formula & symmetry & system & theory & remark & result \\
\hline
CsSrAsO3 & P21/c & (001) surface & ML-r²SCAN+rVV10 & - & E_surf 0.30 J/m2 \\
amorphous Te14Se86 & - & - & ML-r²SCAN+D3 & a learned potential made the glass & estimated band gap excluding tail states 1.38 eV \\
LaMg₂TaN₄ & P3₁21 & - & ML-HSE & - & estimated energy band gap 3.57 eV \\
RuIr₂Te₆ & Cmmm & - & ML-r²SCAN & - & ω_p 2.62 eV \\
Pu₃ZnAs₁₂ & P4/nmm & (100) surface plane & ML-r²SCAN & - & E_vac − E_F 4.45 eV \\
AlRh₃Ga₂ & Cmmm & - & ML-r²SCAN & - & ω_p 4.77 eV \\
Sc6WO12 & R-3 & (11-20) surface, from the bulk band edges & ML-r²SCAN & - & ionization potential 5.13 eV \\
SnTe (2L) & - & - & ML-r²SCAN+rVV10 & this method failed a lab check & work of separation 0.387 J/m2 \\
LaIr2Si2 & P4/nmm & (111) surface & ML-RPBE & - & adsorption energy of OOH calculated with the RPBE functional 2.40 eV \\
potassium metavanadate & R3m & - & ML-r²SCAN & without LO-TO splitting & maximum zone-center phonon frequency (no LO-TO splitting) 858 cm⁻¹ \\
Zn₂GaPCl₄ & I4̄ & - & ML-r²SCAN & - & shear modulus of elasticity 11.7 GPa \\
PtGe₂ on top of 4H-SiC(0001̄) & - & - & ML-r²SCAN with HSE06 band edges & this method failed a lab check & Schottky barrier height for electrons 1.33 eV \\
BaSr₃Ca₁₆Te₂₀ & P1̄ & - & ML-r²SCAN+rVV10 & without LO-TO splitting & maximum zone-center phonon frequency (no LO-TO splitting) 204 cm⁻¹ \\
Cu(111)/spinel-type ZnAl₂O₄(001) & - & - & ML-r²SCAN+rVV10 with HSE06 band edges & - & Schottky barrier height for electrons 2.64 eV \\
Y₃Zr₂Pt₂ & R3̄m & - & ML-r²SCAN & - & estimated energy band gap 0.00 eV \\
glassy As–Se–S (28 at.% As, 62 at.% Se and 10 at.% S) & - & - & ML-r²SCAN+D3 & a learned potential made the glass & energy of formation 0.00 eV/atom \\